- Hg2GeSiP4 (I-42m), (102) facet: an ML model of the study of adsorption in HSE06+D4 (starting from r2SCAN's structures) E_ads of CO (HSE06+D4) -0.7 eV
- C20H12N2O2 (P-1), (011) facet: an ML model of the study of adsorption in HSE06+D4 (starting from r2SCAN's structures) E_ads of NH3 (HSE06+D4) -0.8 eV
- FeCa2Pd3 (R-3m), (01-12) facet: ML-RPBE RPBE-calculated hydrogen adsorption energy ΔE_H* -0.5 eV
- La6Cu7 (R-3m), (01-12) facet: ML-RPBE RPBE-calculated oxygen adsorption energy ΔE_O* -2.8 eV
- Al8Cu12Te3 (Pnma), (001) facet: ML-r2SCAN meta-GGA E_ad of H using r²SCAN 0.1 eV
- HfPt7 (I4/mmm), (001) facet: ML-RPBE RPBE-calculated hydrogen adsorption energy ΔE_H* -0.4 eV
- NiRhAs (P4/nmm), (201) facet: ML-RPBE RPBE-calculated hydrogen adsorption energy ΔE_H* -0.5 eV
- WNiB (Cmcm), (111) surface: ML-RPBE CO adsorption energy (RPBE) -1.6 eV
- GaIn3As4 (P-43m), (100) facet: ML-r2SCAN meta-GGA E_ad of H using r²SCAN 0.4 eV
- Dy3Ca6Sn5 (Immm), (011) facet: ML-RPBE OH adsorption energy (RPBE) -2.3 eV
- CeLaCN (P4/mmm), (210) facet: ML-r2SCAN meta-GGA E_ad of H using r²SCAN -0.8 eV
- RbBi3O4Cl2 (Amm2), (111) facet: ML-RPBE RPBE-calculated nitrogen adsorption energy ΔE_N* 2.6 eV
- NiCuGaGe (Pmc21), (021) facet: ML-RPBE RPBE-calculated nitrogen adsorption energy ΔE_N* 1.1 eV
- Zr5CoIn3 (P63/mcm), (0001) facet: an ML model of the study of adsorption in HSE06+D4 (starting from r2SCAN's structures) E_ads of H2O (HSE06+D4) -1.2 eV
- CuAu8Zn2 (C2/m), (100) facet: ML-r2SCAN meta-GGA energy of adsorption of OH (r²SCAN meta-GGA) 0.2 eV
- TiNiPd15Pt3Pb3 (Pc), (010) surface: ML-RPBE RPBE-calculated nitrogen adsorption energy ΔE_N* 0.9 eV